Ga₆₁Te₃₉ glass (at.%) was studied in ML-HSE06 hybrid DFT (remark: a learned potential made the glass), where its predicted electronic band gap ignoring tail states equals 1.69 eV.